Estimates from a network trained on simulations for known or invented materials (not simulated directly):

Calculations on NiZnSi [F-43m, no. 216] with ML-r2SCAN yield a lowest plasmon of 16 eV.

With ML-r2SCAN, we obtain for TiAl14 [P42/mnm, no. 136] a lowest plasmon of 16 eV.

Calculations on Sc3PN5 [I4/mcm, no. 140] with ML-r2SCAN yield a lowest plasmon of 3 eV.

With ML-r2SCAN, we obtain for Tb2Ag2Zn [P4/mbm, no. 127] a lowest plasmon of 12 eV.

Calculations on SiAg3Te2S2 [I-42m] with ML-r2SCAN+rVV10 yield a lowest plasmon of 14 eV.

With ML-r2SCAN, we obtain for ScAu5Sn [I-4m2, no. 119] a lowest plasmon of 11 eV.

Calculations on ScV2Al5 [I4/mmm, no. 139] with ML-r2SCAN yield a lowest plasmon of 16 eV.

Calculations on NiPt2Al6 [P-3m1, no. 164] with ML-r2SCAN yield a lowest plasmon of 13 eV.

Calculations on ZrNbAs [Pnma, no. 62] with ML-r2SCAN yield a lowest plasmon of 20 eV.

With ML-r2SCAN, we obtain for Y4CuIn12 [Im-3m] a lowest plasmon of 12 eV.

Calculations on La3Ni2Pd2Si4 [Immm] with ML-r2SCAN yield a lowest plasmon of 14 eV.

Calculations on Mg6InGa2 [Immm, no. 71] with ML-r2SCAN yield a lowest plasmon of 12 eV.

With ML-r2SCAN, we obtain for Y3Ir2Sr4 [P-6] a lowest plasmon of 9 eV.

Calculations on YGe3 [Pm-3m] with ML-r2SCAN yield a lowest plasmon of 16 eV.

With ML-r2SCAN, we obtain for YRhGa5 [P4/mmm, no. 123] a lowest plasmon of 15 eV.

With ML-r2SCAN, we obtain for SrCa2LaS4 [P2/m, no. 10] a lowest plasmon of 1 eV.